Machine-learning estimates, not calculations

At the ML-estimated r2SCAN+rVV10 level, Pr2O2S(01-11) [P-3m1] covered by NbSi2(10-10) [P6_222] (remark: this method failed a lab check: work of separation) shows a work of separation W_sep of 1.5 J m⁻².
At the ML-estimated r2SCAN+rVV10 level, P6/mmm CoSn(20-21) on Pnma Cr3C(001) shows a work of separation W_sep of 4.2 J m⁻².
According to ML-estimated r2SCAN+rVV10, Pm-3m HfRu(110) on P63/m Si3N4(10-10) (remark: this method failed a lab check: work of separation) has a work of separation W_sep of 3.7 J m⁻².
According to ML-estimated r2SCAN+rVV10, MgCu2(100) [Fd-3m] covered by TiSi2(010) [Cmcm] has a work of separation W_sep of 3.2 J m⁻².
According to ML-estimated r2SCAN+rVV10, LaMg3(110) [Fm-3m] covered by PtIn2(110) [Fm-3m] has a work of separation W_sep of 2.1 J m⁻².
At the ML-estimated r2SCAN+rVV10 level, HfPdSn(110) [F-43m] covered by LiGa(110) [Fd-3m] (remark: this method failed a lab check: work of separation) shows a work of separation W_sep of 2.8 J m⁻².
According to ML-estimated r2SCAN+rVV10, HfB2(10-11) [P6/mmm] covered by FeAl3Si2(110) [Pbcn] has a work of separation W_sep of 3.1 J m⁻².
At the ML-estimated r2SCAN+rVV10 level, ThNi2(10-11) [P6/mmm] covered by HoRh(110) [Pm-3m] shows a work of separation W_sep of 2.8 J m⁻².
According to ML-estimated r2SCAN+rVV10, MgAg(111) [Pm-3m] covered by YRh2(111) [Fd-3m] has a work of separation W_sep of 2.9 J m⁻².
At the ML-estimated r2SCAN+rVV10 level, TbZn(110) [Pm-3m] covered by TaB2(10-11) [P6/mmm] shows a work of separation W_sep of 2.9 J m⁻².
At the ML-estimated r2SCAN+rVV10 level, ScPt3(100) [Pm-3m] covered by CoGa3(001) [P4_2/mnm] shows a work of separation W_sep of 4.1 J m⁻².
At the ML-estimated r2SCAN+rVV10 level, Pb(111) [Fm-3m] covered by Nb3Au(111) [Pm-3n] shows a work of separation W_sep of 2.4 J m⁻².
According to ML-estimated r2SCAN+rVV10, NiAl(110) [Pm-3m] covered by VNi3(112) [I4/mmm] has a work of separation W_sep of 4.2 J m⁻².
At the ML-estimated r2SCAN+rVV10 level, AgAlS2(101) [I-42d] covered by WC(10-10) [P-6m2] (remark: this method failed a lab check: work of separation) shows a work of separation W_sep of 1.5 J m⁻².
According to ML-estimated r2SCAN+rVV10, AlGaN2(110) [Pmc2_1] [wurtzite (10-10)] covered by BaMg2Bi2(10-11) [P-3m1] has a work of separation W_sep of 1.2 J m⁻².
According to ML-estimated r2SCAN+rVV10, R-3m RbDyS2(0001) on I4/mmm Ca4As2O(101) has a work of separation W_sep of 0.6 J m⁻².